Q: What does ML-r2SCAN+U give for InCrF<sub>6</sub> (space group R-3m, rhombohedral)?
A: The electron mass parallel to the c-axis is 1.01 m_0.

Task: estimate the ML-r2SCAN+U and HSE06 result for Mg<sub>2</sub>(MoO<sub>3</sub>)F<sub>2</sub> (space group Pnma, orthorhombic).
Answer: strongest infrared line wavenumber 522 cm-1